Surrogate-model predictions for real and hypothetical materials (not first-principles results)

CaCN2 (01-12) on PtAs2 (100)
functional: ML-r²SCAN+rVV10
remark: this method failed a lab check
ideal work of separation (W_sep): 0.55 J m⁻²

TiAl on Ga2AsSb(110)
functional: ML-r²SCAN with HSE06 band edges
remark: this method failed a lab check
Schottky barrier to the conduction band: -0.01 eV

TiVPt2(101) (I4/mmm)
functional: ML-r2SCAN
work function Φ: 3.94 eV

Al3Co–a-HfO2 interface, interfacial oxygen 2 nm⁻²
functional: ML-r2SCAN
remark: a learned potential made the glass; this method failed a lab check
EWF: 3.56 eV

HfSe3 (001) on ZnTe (110)
functional: ML-r²SCAN+rVV10
remark: this method failed a lab check
ideal work of separation (W_sep): 0.21 J m⁻²

AlMoO4F (Pnma)
functional: ML-r²SCAN+rVV10
predicted band gap Eg: 3.89 eV

YScMoN3 (P21/m)
functional: ML-r2SCAN
bulk modulus: 217 GPa

a-SiO2/(Ac,Ce)Ox/a-HfO2 (interlayer with Ac:Ce = 50:50 and 3.6×10¹⁴ cations cm⁻²)
functional: ML-r2SCAN
remark: a learned potential made the glass; this method failed a lab check; the HfO2 is largely crystalline
ΔVT: -0.540 V

Tl2SbPd (P63/mmc)
functional: ML-r²SCAN+rVV10
bulk modulus: 48.7 GPa

K2Ti2Sn2O7 (P-3m1), O vacancy
functional: ML-r²SCAN with HSE06 band edges
remark: further charges may be stable
trap level Et − Ev (+/0): 1.90 eV

ZnMn4S8 (R-3m)
functional: ML-r2SCAN
plasma frequency ωp: 2.18 eV

Hf2Pd on ZnO(000-1)
functional: ML-r2SCAN
interface energy E_int: -4.55 J m⁻²

a-Ti–Te–S (33 at.% Ti, 49 at.% Te and 18 at.% S)
functional: ML-r²SCAN with HSE06's shift
remark: a learned potential made the glass; this method failed a lab check
predicted optical band gap Eg from the Tauc plot: 1.24 eV

Rb2K5O2Br3 (I4/mmm), (101) surface, from the bulk band edges
functional: ML-r2SCAN
ionisation energy: 2.33 eV

Y2ScCoO6 (Cmc21)
functional: ML-r²SCAN+U
modulus of rigidity (G): 63 GPa

a-Ga0.54Ta0.28Hf0.18Ox
functional: ML-r2SCAN
remark: a learned potential made the glass
static dielectric constant ε0: 14.1

CaAs2S4 (P1), neutral calcium monovacancy (VCa), Ca-rich
functional: ML-r²SCAN+rVV10
formation energy: 6.36 eV

Y8Ag2Ga (C2/m)
functional: ML-r2SCAN
bulk modulus: 51.5 GPa

Bi2Te3 (0001) covered by Sn (100)
functional: ML-r²SCAN+rVV10 with HSE06 band edges
remark: this method failed a lab check
Schottky barrier to the conduction band: -0.77 eV

ScB7C2O8 (I-4)
functional: ML-r²SCAN, without spin-orbit coupling, over all directions
average electron effective mass: 2.9 m_e

KSbSeS(10-2) (P21/m), from the bulk band edges
functional: ML-r2SCAN
ionisation energy: 4.41 eV

BaO2 (001) covered by Pt (100)
functional: ML-r²SCAN+rVV10 with HSE06 band edges
remark: this method failed a lab check
Schottky barrier to the conduction band: 2.58 eV

junction between β-AlxIn1−xGaO3 (x = 0.75) and β-(AlxGa1−x)2O3 (x = 0.625), strained to β-Al1.25Ga0.75O3 (001)
functional: an ML model of a dielectric-dependent hybrid + SOC
remark: this method failed a lab check
conduction band step from β-Al0.75In0.25GaO3 to β-Al1.25Ga0.75O3: 0.82 eV

junction between In0.75Al0.1875Ga0.0625As0.75Sb0.25 and InxGa1−xSb (x = 0.1875), strained to GaSb (001)
functional: ML-HSE06 + SOC
remark: this method failed a lab check
valence band step from In0.1875Ga0.8125Sb to In0.75Al0.1875Ga0.0625As0.75Sb0.25: -0.51 eV

Ti3Ga on CdZnTe2(001)
functional: ML-r²SCAN with HSE06 band edges
remark: this method failed a lab check
Schottky barrier to the conduction band: 0.73 eV

Mo (110) in contact with MnP-type NiGe (011)
functional: ML-r²SCAN+rVV10
remark: this method failed a lab check
separation work: 3.47 J m⁻²

junction between InP and AlxGa1−xSb (x = 0.1875), strained to In0.375Al0.625As (001)
functional: ML-HSE06 + SOC
remark: this method failed a lab check
valence band step from Al0.1875Ga0.8125Sb to InP: -1.24 eV

As2S9 (P321), Hf on As's site, in the growth that favours it most
functional: ML-r²SCAN+rVV10 with HSE06 band edges
remark: further charges may be stable
E_form (EF at midgap): 2.19 eV

O18H12CuIN6S2 (P-1)
functional: ML-r²SCAN+rVV10
bulk modulus: 23.5 GPa

Fm-3m NdSe(100) on I4/mmm Ba4As2O(001)
functional: ML-r²SCAN+rVV10 with HSE06 band edges
remark: this method failed a lab check; 4f levels left out
Schottky barrier to the conduction band: -0.21 eV

Nd3Zr2Nb10Si3Ni3(11-20) (R3m)
functional: ML-RPBE
E_ads(C) from RPBE: 0.86 eV

Pa-3 PdAs2(100) on P4/nmm InBi(001)
functional: ML-r²SCAN+rVV10
remark: this method failed a lab check
ideal work of separation (W_sep): 0.67 J m⁻²